Surrogate-model predictions

| Crystal | Functional | Remark | Result |
|---|---|---|---|
| P63/mcm Sc5Si3(0001) on Im-3m Mo(110) | estimated r²SCAN+rVV10 | - | work of separation per unit area 3.95 J/m² |
| SrMg2Bi2(0001) (P-3m1) grown on InP(111)B (F-43m) | estimated r²SCAN+rVV10 | - | work of separation per unit area 1.24 J/m² |
| PdCoO2(0001) (R-3m) grown on PtSe2(0001) (P-3m1) | estimated r²SCAN+rVV10 | - | work of separation per unit area 2.53 J/m² |
| Cs2TeCl6(110) (Fm-3m) grown on ZnTe(110) (F-43m) | estimated r²SCAN+rVV10 | - | work of separation per unit area 0.18 J/m² |
| Pm-3m ErMg(110) on Fd-3m LaRu2(100) | estimated r²SCAN+rVV10 | - | work of separation per unit area 3.09 J/m² |
| Cu2CdGeS4(010) (Pmn21) grown on YOF(0001) (R-3m) | estimated r²SCAN+rVV10 | - | work of separation per unit area 0.45 J/m² |
| P42/mnm SnO2(110) on Pn-3m Ag2O(100) | estimated r²SCAN+rVV10 | - | work of separation per unit area 1.16 J/m² |
| Pnma SrCaSi(001) on C2/c NdNbO4(22-1) | estimated r²SCAN+rVV10 | - | work of separation per unit area 1.31 J/m² |
| Cmcm LaRh(010) on P6/mmm YB2(10-10) | estimated r²SCAN+rVV10 | - | work of separation per unit area 3.57 J/m² |
| C54-type TiSi2(001)/Cu(001) interface | estimated r²SCAN+rVV10 | this method has passed no lab check, and failed one on pairs that react | interface separation energy 3.15 J/m² |
| Ni3Sn4(100) (C2/m) grown on LiF(100) (Fm-3m) | estimated r²SCAN+rVV10 | this method failed a lab check: work of separation | work of separation per unit area 0.49 J/m² |
| Pm-3m BaZrO3(110) on Immm LiC(112) | estimated r²SCAN+rVV10 | - | work of separation per unit area 1.35 J/m² |
| Pt3Si(110) (C2/m) grown on Y2BiO2(001) (I4/mmm) | estimated r²SCAN+rVV10 | - | work of separation per unit area 3.6 J/m² |
| RbYS2(0001) (R-3m) grown on Ga2Te5(100) (I4/m) | estimated r²SCAN+rVV10 | - | work of separation per unit area 0.29 J/m² |
| P21/m Nb2Se3(10-1) on Fm-3m LaH2(111) | estimated r²SCAN+rVV10 | - | work of separation per unit area 1.48 J/m² |
| Co2MnSi(110) (Fm-3m) grown on YScO3(001) (Pnma) | estimated r²SCAN+rVV10 | this method failed a lab check: work of separation | work of separation per unit area 1.74 J/m² |
| WP2(010) (Cmc21) grown on Rh(110) (Fm-3m) | estimated r²SCAN+rVV10 | - | work of separation per unit area 4.05 J/m² |
| V2AlC(0001) (P63/mmc) grown on K2Se(111) (Fm-3m) | estimated r²SCAN+rVV10 | this method failed a lab check: work of separation | work of separation per unit area 0.42 J/m² |
| V3B2(100) (P4/mbm) grown on MgF2(100) (P42/mnm) | estimated r²SCAN+rVV10 | this method failed a lab check: work of separation | work of separation per unit area 1.2 J/m² |
| BaBr2(100) (Pnma) grown on YN(100) (Fm-3m) | estimated r²SCAN+rVV10 | - | work of separation per unit area 0.35 J/m² |
| Cu3Au(111) (Pm-3m) grown on LaNi2(111) (Fd-3m) | estimated r²SCAN+rVV10 | - | work of separation per unit area 2.77 J/m² |
| BaTe(100) (Fm-3m) grown on Ca3BiN(100) (Pm-3m) | estimated r²SCAN+rVV10 | - | work of separation per unit area 0.81 J/m² |
| Fm-3m YP(100) on Cmc21 Si2N2O(110) | estimated r²SCAN+rVV10 | this method failed a lab check: work of separation | work of separation per unit area 1.14 J/m² |
| GaSb(100) (F-43m) grown on LiAlSi(110) (F-43m) | estimated r²SCAN+rVV10 | - | work of separation per unit area 0.95 J/m² |
| R-3m Ti8C5(0001) on Fm-3m Ni(111) | estimated r²SCAN+rVV10 | - | work of separation per unit area 5.19 J/m² |
| CuAl2(110) (I4/mcm) grown on ZrSiSe(001) (P4/nmm) | estimated r²SCAN+rVV10 | - | work of separation per unit area 0.64 J/m² |
| TiB(101)/Sb(0001) interface | estimated r²SCAN+rVV10 | this method has passed no lab check, and failed one on pairs that react | interface separation energy 1.46 J/m² |
| AlPO4(0001) (P3121) grown on LiCoO2(0001) (R-3m) | estimated r²SCAN+rVV10 | - | work of separation per unit area 2.37 J/m² |
| P4/mmm MnGa(001) on I4/mmm Ba2HfS4(001) | estimated r²SCAN+rVV10 | this method failed a lab check: work of separation | work of separation per unit area 1.1 J/m² |
| I4/mmm TiGa3(112) on Fm-3m SrO(100) | estimated r²SCAN+rVV10 | this method failed a lab check: work of separation | work of separation per unit area 1.22 J/m² |
| PtTe2(0001) (P-3m1) grown on SrGa2Te4(110) (Cccm) | estimated r²SCAN+rVV10 | this method failed a lab check: work of separation | work of separation per unit area 0.31 J/m² |
| ScAs(100) (Fm-3m) grown on Mg2Si(111) (Fm-3m) | estimated r²SCAN+rVV10 | this method failed a lab check: work of separation | work of separation per unit area 1.01 J/m² |